Surrogate-model predictions for known or invented materials:

cubic SrTiO3(100) grown on orthorhombic Rb2P3(011) by ML-r2SCAN+rVV10 (remark: this method failed a lab check) => work of separation 0.61 J/m²